Surrogate-model predictions

monoclinic ZrO2 (P21/c), P_Zr-P_Zr complex; surrogate HSE06; binding energy (positive if they attract) (P_Zr(+1) + P_Zr(+1) → P_Zr–P_Zr(+2)): 0.89 eV
4H-SiC (P63mc), Cl on C's site next to interstitial Ni; surrogate HSE06 (remark: shallow levels aren't counted); 0/-1 charge-state transition energy above the VBM: 2.78 eV
monoclinic HfO2 (P21/c), interstitial N next to interstitial vanadium (V, which isn't a vacancy); estimated hybrid DFT (HSE06); binding energy (positive if they attract) (N_i(0) + vanadium_i(+2) → N_i–vanadium_i(+2)): 1.63 eV